Estimates for ideal, clean interfaces

At the surrogate r²SCAN+rVV10 level, the cubic TiRu(110)/rock-salt InTe(100) interface shows a W$_{sep}$ of 2.22 J m-2.
At the surrogate r²SCAN+rVV10 level, Os(0001) on TiB(210) (FeB structure) (remark: this method has passed no lab check, and failed one on pairs that react) shows a W$_{sep}$ of 5.82 J m-2.